formula; symmetry; method; plasma energy ħω_p [eV]
CdInSbS; R3m; ML-r2SCAN+rVV10; 1.00